Estimates, from a fitted model

ML-estimated zero-frequency dielectric constant
Ca₂CdGe₀.₂₄Si₁.₇₆O₇, 11
YBiO₇, 10
Cs2HfMo3S12, 11
SrDy₂Si₃O₁₀, 9
Ti₃(BO₃)₄, 14
LuMn₂O₄, 14
bromine chloride (BrCl), 4.0
CaCo₀.₉₂Al₀.₁₆Ti₀.₃₈₄Si₁.₅₃₆O₆, 11
Pr₂MnCuO₆, 21
Sr0.2Ba1.8YNbCe0.016O6.032, 43
Ba₀.₆₉Cd₀.₃₁F₂, 11
Mg₀.₈₅Mn₀.₁₅F₂, 5.7
TmSO₄, 8
Sr2MgTeO6 (C2/m), 14
Cs₃NaW₂O₈, 7.0
Mg₄YTa₆B₃O₂₅, 20
Sb₆Pt₂Se₁₃, 47